Estimates, from a fitted model

For each compound: ML-estimated phonon thermal conductivity [W/(m K)]; ML-estimated atomic volume [Å³ per atom]
BaYbO 2.6 28.8
Sn4Ge7Pb 4.6 27.0
Ta₂ZrS₆ 6.1 20.3
TaSr₂HoO₆ 2.5 14.06
Ba0.712La0.178Fe4Sb12.02 (space group Im-3) 1.6 22.9
Na2Ga2Sb3 1.0 27.6
Mg₃Sb₁.₅Bi₀.₄₉Te₀.₀₀₉₂S₀.₀₀₀₈ (space group P3̄m1) 0.79 26.5
ZrCo₀.₈₅SbIr₀.₁₅ (space group F4̄3m) 10 18.84
Sr₀.₆Ca₀.₄Zn₂Sb₂ 1.7 26.4
SnPrK 1.2 36.0
Bi₂Mg₂Sr 4.0 31.6
BCu₂InS₄ 3.2 17.62
ZrCo₀.₈₇Ir₀.₁₃Sb 10 18.75
SbSe 0.68 27.4
GeGaSe₂ 4.6 24.3
NbNa₂KS₄ 0.9 25.8